Estimates, from a fitted model

For each compound: ML-estimated band gap [electron volts]; ML-estimated tensile modulus [GPa]; ML-estimated compression modulus [GPa]
AgHgP3Pd3S12: 1.8 31.0 23.9
Hg4N2Br3: 2.0 34.8 35.7
Cs3.92K0.08SrSn3Se9: 2.1 23.7 15.7
Li9C2S3F11: 5.7 40.1 29.2
Ba4V2(Si2O7)3: 3.1 112 79
SnP2O6 (R3): 5.1 54 30.2
Ba0.8Sr0.2O: 4.1 100 78
GePPt: 0.78 219 175
NaZn2AlSe4: 3.1 47.0 45.9
PbSn0.5Hf0.5GeO5: 3.6 106 94
NdOSbS2: 1.4 77 62
K2Ta0.9Nb0.1CuSe4: 2.2 21.5 18.3
CoBrO: 2.5 48.1 32.1
Rb2HfCl6: 5.3 20.0 14.6
Eu0.98Ca0.02Mn2As2: 0.78 85 48.2
Yb0.9Al0.1Te: 1.4 63 43.9
Co2BAs3O12: 3.1 97 67
Zr0.9934Sr0.0066O2: 5.4 244 175
Nd2S0.8N0.2O2 (P-3m1): 3.7 146 115
BaFe1.8Co0.2S3: 0.23 53 43.1
Co0.03Cd0.97H2O2: 4.0 52 42.2
Hg0.9Zn0.1S: 1.3 42.0 54
Cr2Ag2SeS6: 0.9 64 61
HfZrN3: 1.5 342 228
PbGa1.97Al0.03Te4: 0.9 39.5 24.7
C10H4As4S4: 2.2 15.2 10.0
K6Ta3.05Nb0.95S22: 1.9 26.7 18.9
Cr3WO6Cl3: 2.1 89 53
Sn2As2Te2Se3: 0.79 49.0 40.0
EuTa2TmO8: 4.3 199 171
Cs2P2O6 (Immm): 7.3 29.8 23.6
Al2Ca2Pd2S9 (Pbcn): 1.6 53 47.8